formula & space group & theory & CBM effective mass [m_e] \\
\hline
Rb$_{2}$CoF$_{6}$ & Fm$\bar{3}$m & ML-r²SCAN+U & 22 \\